## NbN(001) (rock salt type) covered by Pb(001)
ML-r²SCAN+rVV10 results
remark: this method failed a lab check
work of separation: 0.97 J/m²

## Li3PO4(110) (lithiophosphate type) covered by Ni(001)
ML-r²SCAN+rVV10 results
remark: this method failed a lab check
work of separation: 0.70 J/m²

## CaWO4(001) (scheelite type) covered by Tl(0001)
ML-r²SCAN+rVV10 results
remark: this method failed a lab check
work of separation: 0.33 J/m²

## CaCO3(10−14) (calcite type) covered by RuAl(110)
ML-r²SCAN+rVV10 results
remark: this method failed a lab check
work of separation: 0.69 J/m²